Gd4TiTe6Pd9 in P2/c by ML-r²SCAN+rVV10 → modulus of elasticity in tension 72 GPa
Li4CdZnS4 in Cc by ML-r2SCAN → modulus of elasticity in tension 61 GPa
Sc2Nb3B2P5 in P-1 by ML-r2SCAN → modulus of elasticity in tension 244 GPa
Tb3AlThGe3O14 in R-3m by ML-r2SCAN → modulus of elasticity in tension 290 GPa